# Approximate values from a learned model for materials that may not exist

Q: What does ML-r²SCAN give for a neutral missing carbon atom in Hf3Pd3C (Fd-3m) (C-rich chemical potentials)?
A: The E_form is 1.72 eV.

Q: What does ML-PBEsol give for a neutral missing oxygen atom in GeRuSiO6 (P-421m) (O-rich chemical potentials)?
A: The E_form is 3.96 eV.

Task: estimate the ML-r²SCAN result for a neutral missing niobium atom in Ti3NbC (Pm-3m) (Nb-rich chemical potentials).
Answer: E_form 2.59 eV

Q: What does ML-r²SCAN give for a neutral missing sulfur atom in Rb3PS3 (P1) (S-rich chemical potentials)?
A: The E_form is 2.32 eV.

Task: estimate the ML-r²SCAN result for a neutral P vacancy in SrGa2P2 (P63/mmc) (P-rich).
Answer: E_form 3.55 eV

Task: estimate the ML-r²SCAN result for a neutral N vacancy in Ti4VAl2BN2 (R3m) (N-rich).
Answer: E_form 4.38 eV

Q: What does ML-r²SCAN give for a neutral missing nitrogen atom in AlTi4N5 (R-3m) (N-rich chemical potentials)?
A: The E_form is 3.01 eV.

Task: estimate the ML-r2SCAN+rVV10 result for a neutral Ba vacancy in Ba3In2As4 (C2/c) (Ba-rich).
Answer: E_form 4.52 eV